ML-r2SCAN+rVV10 predicts that a neutral Ga vacancy (V_Ga) in orthorhombic GaIn3Rb4Te4 (No. 63) has a change of the net moment by a vacancy of 0.082 μB.